These calculated values have been blurred a little, so none is exact.

Within the approximate HSE06+SOC approximation, the electron injection barrier shift for substitutional Ga on Si site 1 (4 Si neighbors) in the film of the amorphous Ti$_{0.33}$Si$_{0.67}$/Si contact (sample 4) takes the value about 0.2 eV.
For the electron injection barrier shift for P substituting for Si in the amorphous Ti$_{0.50}$(Si,Ge)0.50 contact film on Si$_{0.5}$Ge$_{0.5}$ (site 16 with 3 Ti, 1 Ge and 4 Si neighbors, wide sample 10), the approximate r2SCAN (VASP, relaxed) value is about -0.20 eV.
For Si-site B at the junction of amorphous Ti$_{0.50}$(Si,Ge)0.50 with Si$_{0.5}$Ge$_{0.5}$ (sample no. 1, layer 4, site no. 1, local environment: 2 Ge, 2 Si), approximate r2SCAN (VASP, relaxed) gives the segregation energy ΔE$_{seg}$ vs. bulk as about -0.52 eV.
Approximate r2SCAN (VASP, relaxed, spin orbit: False) predicts the segregation energy ΔE$_{seg}$ vs. bulk for In for Si in plane 4 (site 1, with 4 Si as neighbours) at a contact of amorphous Pt0.50Si0.50 on Si, sample 4 to be 0.25 eV.
For a bilayer with HfNBr on top of PtSe$_2$, the approximate r2SCAN+rVV10 with HSE06 band edges conduction-band edge of HfNBr above that of PtSe$_2$ is about -0.11 eV.
Checked the approximate r2SCAN+rVV10 with HSE06 band edges valence-band edge of BiOI above that of MoS$_2$ for MoS2 on BiOI (remark: this method failed a lab check: barrier for holes) and got -0.41 eV.
